Surrogate-model predictions

surrogate r2SCAN predicts that Se atom at an interstitial site [0] in Sc2O3 (bixbyite) has a hopping barrier for long-range diffusion of 1.23 eV. estimated r2SCAN gives mobile interstitial Pd with charge 0 in ZrO2 (P42/nmc) (tetragonal) a migration barrier of 1.29 eV. ML-r2SCAN gives the interstitial Br atom with charge +3 in Al2O3 (R-3c) (corundum) a hopping barrier for long-range diffusion of 2.75 eV. ML-HSE06 gives interstitial vanadium diffusion in wurtzite beryllia (P6_3mc, hexagonal) (neutral) a migration barrier of 1.44 eV. estimated HSE06 gives interstitially diffusing Sn carrying total charge +4 in YF3 (orthorhombic) a migration barrier of 2.04 eV. ML-r2SCAN predicts that the Hf_Ga-V_Ga pair [+4] in GaSb (F-43m) (zinc-blende) has an energy barrier for diffusion (excluding formation) of 1.9 eV. surrogate HSE06 gives diffusing N interstitials in charge state -3 in bixbyite In2O3 a migration barrier of 2.12 eV. surrogate r2SCAN predicts that interstitial Pt [+4] in LiTaO3 (R3c) (rhombohedral) has a long-range migration barrier of 2.93 eV. surrogate r2SCAN gives Ta_int [+4] in zinc-blende GaP a rate-limiting migration barrier of 2 eV. estimated r2SCAN predicts that Co migration by the interstitial mechanism in InGaZnO4 (P2/m) (ordered crystalline, charge +3) has a migration enthalpy of 1.17 eV. ML-r2SCAN gives Ge-site Si with an adjacent Ge vacancy in the -1 charge state in Ge (Fd-3m) (diamond-cubic) a diffusion barrier of 0.9 eV. estimated HSE06 predicts that Fe migration by the interstitial mechanism in MgO (Fm-3m) (rock-salt, charge +3) has a migration enthalpy of 0.94 eV.